amorphous HfO2 covered by largely disordered Ti3Tl; ML-r2SCAN (remark: a learned potential made the glass; this method failed a lab check); eWF: 3.66 eV
monoclinic CsKCoBr4 [P2_1/m]; ML-r2SCAN+U+rVV10 (remark: without LO-TO splitting); highest Γ-point phonon frequency: 245 cm⁻¹
Zn8Te3Se3S2 [I-42m], (100) surface; ML-r2SCAN+rVV10; valence band maximum below the vacuum level: 5.76 eV
interface between CoAl (110) and zinc blende-structured BAs (110); ML-r2SCAN+rVV10 (remark: this method failed a lab check); separation work: 2.40 J m⁻²